ML estimates (not calculations).

With ML-r²SCAN+rVV10, quasi-harmonic to first order, we obtain for Cs2SiAg3P3S9 [Pban] an α_V/3 at 300 K (r2SCAN) of 21.8 ppm/K.

Calculations on Ni2GeO4 [Fd-3m] with ML-r²SCAN+U yield an orientation-averaged linear expansion coefficient α(300 K) of 5.8 ppm/K.

Calculations on Ir2Y3Sr2S4O [I41/acd] with ML-r²SCAN yield an orientation-averaged linear expansion coefficient α(300 K) of 11.4 ppm/K.

Calculations on Ca5Te4 [I4/m] with ML-r²SCAN yield an orientation-averaged linear expansion coefficient α(300 K) of 17.2 ppm/K.